Q: What does ML-r2SCAN+rVV10 give for Rb8Pu3USe3S10 (P-1)?
A: The elastic constant C11 is 49 GPa.

Task: estimate the ML-r2SCAN result for cubic SbRh₃ (Pm3̄m).
Answer: elastic constant C11 367 GPa

Q: What does ML-r2SCAN give for triclinic CaSrAs₂O₇ (P1̄)?
A: The elastic constant C11 is 122 GPa.

Q: What does ML-r2SCAN give for ZrCoGa (P-62m)?
A: The elastic constant C11 is 240 GPa.

Q: What does ML-r2SCAN give for cubic IrAgGe (F4̄3m)?
A: The elastic constant C11 is 194 GPa.

Q: What does ML-r2SCAN give for rhombohedral Y₁₆Zn₅As₆Se₅ (R3̄m)?
A: The elastic constant C11 is 137 GPa.

Task: estimate the ML-r2SCAN result for CuSnAsSe4 (Imma).
Answer: elastic constant C11 99 GPa

Q: What does ML-r2SCAN give for cubic Cu₆CoO₈ (Fm3̄m)?
A: The elastic constant C11 is 218 GPa.

Task: estimate the ML-r2SCAN result for orthorhombic Ti₃Ga₂Nb₃ (Immm).
Answer: elastic constant C11 188 GPa

Q: What does ML-r2SCAN give for orthorhombic V₂Sn₃Pt₁₂Rh₅ (Cmce)?
A: The elastic constant C11 is 345 GPa.

Q: What does ML-r2SCAN give for tetragonal YHfZr₁₄Ta (P4/mmm)?
A: The elastic constant C11 is 126 GPa.

Q: What does ML-r2SCAN give for Ca4TiN4 (P-1)?
A: The elastic constant C11 is 172 GPa.

Task: estimate the ML-r2SCAN result for MnBeVB4 (Pm).
Answer: elastic constant C11 547 GPa

Task: estimate the ML-r2SCAN+rVV10 result for C4P2F12 (P-1).
Answer: elastic constant C11 24 GPa

Task: estimate the ML-r2SCAN result for orthorhombic MoCoAs (Pnma).
Answer: elastic constant C11 334 GPa

Q: What does ML-r2SCAN give for tetragonal SrGaAsF (P4/nmm)?
A: The elastic constant C11 is 101 GPa.